However they are worded, all statements below give machine-learned estimates of the named method's results, not calculations or measurements. Some random noise has been added.

For a defect pair in SnO (P4/nmm) with the Si_Sn substitutional defect next to interstitial B, the neutral-state binding energy expected from estimated HSE06 is 0.8 eV.
For the pair binding strength (energy by which the neutral pair lies below its separate neutral constituents) of the first-neighbour pair formed by an extra Zn atom between lattice sites and interstitial Cu in silicon, estimated HSE06 yields 0.3 eV.
The estimated HSE06 result for the binding energy (drop in energy from two distant neutral defects to one neutral pair) of the nearest-neighbour pair of As on the O sublattice and a vacant O site in rutile GeO2 is 2.1 eV.
Estimated binding energy (drop in energy from two distant neutral defects to one neutral pair) for substitutional Hf on the Si site and Nb at an interstitial site side by side in SiGe, ordered as zinc blende (the real alloy is random) (estimated HSE06): about 1.17 eV.
